{"compound": "triclinic Ni7O8", "space_group": "P-1", "system": "(0 1 -1) surface plane, from the bulk band edges", "method": "ML-r2SCAN+U", "electron affinity (EA) [eV]": 4.77}
{"compound": "LiAuF4", "space_group": "C2/c", "system": "F vacancy", "method": "ML-HSE06 hybrid DFT", "remark": "further charges may be stable", "E_c − ε(0/-1) [eV]": 0.42}